Machine-learning estimates, not calculations

According to ML-predicted HSE06, Sr on Ga's site next to interstitial Co in wurtzite GaN in P63mc has an E_bind for Sr_Ga[-] + Co_i[+] ⇌ (Sr_Ga–Co_i)[0] (positive if bound) of 0.76 eV. According to surrogate HSE06, the complex formed by a substitutional aluminum impurity at the hafnium site and a substitutional sodium impurity at the hafnium site in monoclinic HfO2 in P21/c has an E_bind for Al_Hf[-] + Na_Hf[-] ⇌ (Al_Hf–Na_Hf)[2-] (positive if bound) of 1.06 eV. According to ML-HSE06, Li on Be's site next to Y on Be's site in wurtzite BeO in P63mc has an E_bind for Fermi level at the valence band maximum (positive if bound) of 0.52 eV. At the ML-predicted HSE06 level, Be on Zr's site next to Zn on Zr's site in monoclinic ZrO2 in P21/c shows an E_bind for Fermi level in the middle of the gap (positive if bound) of -0.33 eV. According to ML-predicted HSE06, the complex formed by a substitutional molybdenum impurity at the carbon site and a substitutional tellurium impurity at the silicon site in 4H-SiC has an E_bind for Mo_C[-] + Te_Si[0] ⇌ (Mo_C–Te_Si)[-] (positive if bound) of 1.39 eV. According to ML-HSE06, the complex formed by a substitutional beryllium impurity at the gallium site and a substitutional beryllium impurity at the gallium site in zinc blende GaP in F-43m has an E_bind for neutral pair from neutral constituents (positive if bound) of -0.4 eV. At the ML-predicted HSE06 level, the complex formed by a substitutional hafnium impurity at the indium site and a substitutional selenium impurity at the phosphorus site in ZB InP shows an E_bind for Hf_In[+] + Se_P[+] + 2 e⁻ ⇌ (Hf_In–Se_P)[0] (positive if bound) of -0.42 eV. At the surrogate HSE06 level, the complex formed by a substitutional magnesium impurity at the zirconium site and an oxygen-site vacancy in monoclinic HfZrO4 in Pc (an ordered alloy) shows an E_bind for Fermi level in the middle of the gap (positive if bound) of 1.44 eV.